Predictions of a model fitted to DFT for possibly hypothetical materials

formula  space group  theory  c-axis refractive index at 589 nm
C9H10ClNO  P-1, No. 2  ML-r2SCAN+rVV10 shifted to the HSE06 gap  1.82
Nb3TeI4Br3  P3m1, No. 156  ML-r2SCAN+rVV10 shifted to the HSE06 gap  3.03
Sr2YAlB2O8  Fmmm, No. 69  ML-r2SCAN shifted to the HSE06 gap  1.79
CaCd(OH)2F2  P3m1, No. 156  ML-r2SCAN+rVV10 shifted to the HSE06 gap  1.63
Cs3K2AtSn2  R-3m, No. 166  ML-r2SCAN+rVV10 shifted to the HSE06 gap  3.23
SrCo2(NbO4)2  R-3, No. 148  ML-r2SCAN+U shifted to the HSE06 gap  2.03
K9Ag2Ge12Au  Pmmn, No. 59  ML-r2SCAN shifted to the HSE06 gap  4.19
K2NbF6  P-3m1  ML-r2SCAN shifted to the HSE06 gap  1.51
RbK2At3  P-3m1, No. 164  ML-r2SCAN shifted to the HSE06 gap+SOC  1.90
MgTi2PdO6  R3  ML-r2SCAN+U shifted to the HSE06 gap  2.45
MgAl2Se4  I-42m, No. 121  ML-r2SCAN+rVV10 shifted to the HSE06 gap  2.41
SrY2Te4  Pnma  ML-r2SCAN+rVV10 shifted to the HSE06 gap  3.19
Y2NI3  Pbcn, No. 60  ML-r2SCAN shifted to the HSE06 gap  2.33
Cu2S3  Cmc21  ML-r2SCAN+rVV10 shifted to the HSE06 gap  3.26
Sr2Pb2YCu3O8  P222_1, No. 17  ML-r2SCAN shifted to the HSE06 gap  2.72
PbNi(SO3)2  Cmc21  ML-r2SCAN+U shifted to the HSE06 gap  1.92